Predictions of a model fitted to DFT for materials that may not exist

[an ML model of a dielectric-dependent hybrid + spin-orbit coupling] BaTiO3/Sr0.5Pb0.5Zr0.25Sn0.75O3 interface, coherently strained to (001)-oriented NaNbO3 (remark: this method failed a lab check): conduction band lineup (Sr0.5Pb0.5Zr0.25Sn0.75O3 measured from BaTiO3) = 1.39 eV
[an ML model of a dielectric-dependent hybrid + spin-orbit coupling] La0.5Y0.5Sc0.75Lu0.25O3/K0.5Na0.5SbO3 interface, coherently strained to (001)-oriented NdGaO3 (remark: this method failed a lab check): conduction band lineup (K0.5Na0.5SbO3 measured from La0.5Y0.5Sc0.75Lu0.25O3) = -4.04 eV